Estimates, from a fitted model

Columns: ML-estimated refraction index; ML-estimated high-frequency permittivity; ML-estimated volume per atom [Å³]; ML-estimated band-gap energy [eV]; ML-estimated compression modulus [GPa]
Cu0.95Ag0.05I [F-43m] is 2.33, 4.87, 28.2, 2.98, 37
AgGd(WO4)2 [C2/c] is 2.16, 4.70, 13.08, 3.57, 120
LiDyS2 is 2.34, 5.1, 20.6, 3.37, 51
CsRbSiBr6 is 1.76, 3.05, 34.9, 4.04, 11
Dy1.55La0.45Zr2O7 is 2.05, 4.26, 13.42, 4.89, 170
LiW2NO9 is 1.98, 3.79, 12.78, 3.48, 48
Pb2CF2O3 is 1.96, 3.74, 14.64, 4.34, 49
Ba2Y3Si2S8F5 is 2.05, 4.18, 20.8, 3.49, 51
Rb2SrBr4(H2O)2 is 1.63, 2.67, 22.2, 5.64, 17
Cu0.11Zn0.89SeO3 is 1.85, 3.35, 13.78, 3.34, 49
CsAlRuO4 is 1.95, 3.63, 17.16, 1.41, 47
Cs2Mn2S3O12 is 1.58, 2.58, 15.49, 5.57, 35
KY(SO4)2 is 1.61, 2.68, 13.39, 7.58, 47
Tl2W12Br4O25 is 2.38, 5.3, 15.23, 1.65, 80
K2HgH20Br3N7 is 1.64, 2.70, 12.37, 3.68, 16
Nb2FeTl2O7 [P-421m] is 2.32, 5.2, 15.22, 1.91, 80
Rb2Cu2Se3O12 is 1.70, 2.96, 15.37, 2.69, 30
PrCO3F is 1.74, 3.01, 12.18, 6.45, 100
RbFe3O10Cl7 is 1.96, 3.81, 18.58, 2.20, 22
Yb2ZnO4 is 1.95, 3.78, 13.03, 4.33, 140
Ba0.38Ca0.62RuO3 is 2.32, 9.9, 12.19, 0.28, 160
MnHo(AsO4)2 is 1.82, 3.43, 12.94, 3.42, 100
NbCu3O4 is 2.73, 6.5, 12.50, 1.80, 90
Na3SmP3Br6Cl9 is 1.83, 3.43, 29.4, 3.52, 12
Sm2Te9Pt2Se3O31 is 2.10, 4.34, 15.36, 2.77, 44
Rb3Bi2PdP5O16 is 1.78, 3.09, 15.77, 2.78, 40
BaPdO3 [Pnma] is 2.38, 5.4, 14.49, 1.74, 90
NH4HgBr3 is 1.90, 3.54, 18.29, 3.11, 15
LiMgF3 is 1.39, 1.89, 9.81, 11.84, 90
KZnH3 is 1.69, 3.04, 15.17, 4.97, 18
Nb0.67Ta0.33BO4 is 2.26, 5.1, 8.94, 4.36, 270
InCl3 [P21/c] is 1.76, 3.14, 26.6, 5.00, 13